Machine-learning estimates, not calculations

{"formula": "cubic GaAs", "case": "Lu on Ga's site next to interstitial Fe", "xc": "ML-estimated HSE06", "remark": "shallow levels aren't counted", "location of ε(+1/0) above the valence band edge [eV]": 0.76}
{"formula": "rutile SnO2", "case": "Ba substituting for Sn next to substitutional Ta on the Sn sublattice", "xc": "ML-HSE06", "remark": "shallow levels aren't counted", "thermodynamic charge transition level (+1/0) from the valence band [eV]": 0.7}
{"formula": "α-Al2O3", "case": "nearest-neighbour pair of In at a site normally held by Al and Ta at a site normally held by Al", "xc": "ML-HSE06", "neutral complex dissociation energy [eV]": 0.35}
{"formula": "alpha-quartz SiO2", "case": "nearest-neighbor pair of a Li_i interstitial and sodium in place of one silicon atom", "xc": "ML-predicted HSE06", "complex binding energy, Na_Si(-2) + Li_i(+1) → Na_Si–Li_i(-1) [eV]": 3.12}
{"formula": "monoclinic HfO2", "case": "Re at a Hf site paired with Sr in place of one Hf atom", "xc": "surrogate HSE06", "energy released by the reaction Re_Hf(+3) + Sr_Hf(0) → Re_Hf–Sr_Hf(+3) [eV]": 0.21}
{"formula": "beta-Ga2O3", "case": "Ti on Ga's site next to interstitial Cr", "xc": "estimated HSE06", "remark": "shallow levels aren't counted", "transition level above valence band (+2/+1) [eV]": 2.94}
{"formula": "wurtzite AlN", "case": "complex of beryllium at an aluminum site and potassium at an aluminum site", "xc": "ML-predicted HSE06", "binding energy (positive if they attract) (Be_Al(-1) + K_Al(0) → Be_Al–K_Al(-1)) [eV]": 1.08}
{"formula": "bulk hexagonal BN", "case": "nearest-neighbour configuration of one Hf atom in place of a host B atom and Al at a site normally held by B", "xc": "ML-estimated HSE06", "binding energy evaluated at the valence band's top [eV]": 0.26}
{"formula": "CuAu-I ordered InGaAs2", "sg": "P-4m2", "case": "Hf substituting for In directly beside substitutional Cl on the As site, an ordered alloy", "xc": "ML-predicted HSE06", "energy gain upon Cl_As(+2) + Hf_In(+1) → Cl_As–Hf_In(+3) [eV]": -0.59}
{"formula": "wurtzite GaN", "case": "Ta on Ga's site next to interstitial N", "xc": "estimated HSE06", "remark": "shallow levels aren't counted", "position of the +3/+2 level above the VBM [eV]": 0.19}
{"formula": "rutile GeO2", "sg": "P42/mnm", "case": "Li_i defect in the first coordination shell of an extra F atom between lattice sites", "xc": "ML-predicted HSE06", "neutral-state association energy [eV]": 3.51}
{"formula": "monoclinic ZrO2", "case": "nearest-neighbour configuration of Li at a site normally held by Zr and the Zr vacancy", "xc": "ML-HSE06", "binding energy for all-neutral constituents [eV]": 1.26}
{"formula": "InGaZnO4", "sg": "P2/m", "case": "Ag atom occupying an In site next to a V_Ga vacancy, an ordered alloy", "xc": "estimated HSE06", "remark": "shallow levels aren't counted", "-2/-4 level relative to the VBM [eV]": 2.3}
{"formula": "wurtzite ZnO", "sg": "P63mc", "case": "nearest-neighbor pair of Nb replacing a Zn atom and Cu at a Zn site", "xc": "estimated HSE06", "remark": "shallow levels aren't counted", "transition level below conduction band (+3/+2) [eV]": 1.29}
{"formula": "3C-SiC", "case": "-1 state of Ti substituting C and migrating via a C vacancy", "xc": "surrogate r2SCAN", "migration enthalpy [eV]": 4.68}
{"formula": "diamond cubic Si", "sg": "Fd-3m", "case": "P on Si's site next to Pd on Si's site", "xc": "ML-estimated HSE06", "remark": "shallow levels aren't counted", "E(0/-1) − E_VBM [eV]": 1.01}
{"formula": "beta-Si3N4", "case": "nearest-neighbor pair of a Be atom occupying a Si site and substitutional Be on the Si sublattice", "xc": "estimated HSE06", "remark": "shallow levels aren't counted", "transition level for 0/-1 relative to the VBM [eV]": 0.84}
{"formula": "orthorhombic Si2N2O", "case": "complex of Se at a N site and a vacancy on the O site", "xc": "estimated HSE06", "binding energy of the pair in charge state -1 [eV]": 1.18}
{"formula": "zinc-blende GaSb", "sg": "F-43m", "case": "Nb_Ga-O_Sb pair", "xc": "ML-predicted HSE06", "remark": "shallow levels aren't counted", "0/-1 thermodynamic level (from VBM) [eV]": 0.39}
{"formula": "YOF", "case": "S interstitial in the 0 charge state, rhombohedral", "xc": "ML-predicted r2SCAN", "rate-limiting migration barrier [eV]": 1.06}
{"formula": "wurtzite BeO", "case": "Zn on the Be sublattice in the first coordination shell of an interstitial C atom", "xc": "ML-estimated HSE06", "binding energy (positive if they attract) (Zn_Be(0) + C_i(-2) → Zn_Be–C_i(-2)) [eV]": 1.08}
{"formula": "diamond (C)", "case": "iodine at a carbon site paired with sulfur on the carbon site", "xc": "ML-estimated HSE06", "binding energy (positive if they attract) (between neutral defects) [eV]": 3.15}
{"formula": "anatase TiO2", "case": "nearest-neighbour pair of the Sn-on-Ti substitution and a single As atom replacing Ti", "xc": "surrogate HSE06", "remark": "shallow levels aren't counted", "transition level above valence band (+1/-1) [eV]": 3.35}
{"formula": "2H-WSe2", "case": "interstitial Li next to interstitial N", "xc": "ML-predicted HSE06", "neutral-state association energy [eV]": 1.44}